Neural-network predictions for possibly hypothetical materials:

Calculations on Nb$_{19}$MoSn$_{4}$ (No. 99) with ML-DFT-r2SCAN yield an elastic shear modulus of 49 GPa. Calculations on ZrCoInAl4 (P4/mmm) with ML-DFT-r2SCAN yield an elastic shear modulus of 75 GPa. With ML-DFT-r2SCAN, we obtain for Y3Pd4 (R-3) an elastic shear modulus of 25 GPa. With ML-DFT-r2SCAN, we obtain for MgZr$_{2}$V (No. 123) an elastic shear modulus of 37 GPa. With ML-DFT-r2SCAN, we obtain for HfCrGaNi$_{9}$ (No. 1) an elastic shear modulus of 87 GPa. With ML-DFT-r2SCAN, we obtain for Rb$_{2}$SrCa$_{3}$Ag$_{6}$Pd$_{4}$F$_{24}$ (No. 12) an elastic shear modulus of 16 GPa. With ML-r2SCAN+rVV10, we obtain for Sc$_{4}$Se$_{5}$ (No. 2) an elastic shear modulus of 45 GPa. Calculations on Sc$_{4}$Ag$_{2}$ZnGa (No. 166) with ML-DFT-r2SCAN yield an elastic shear modulus of 39 GPa.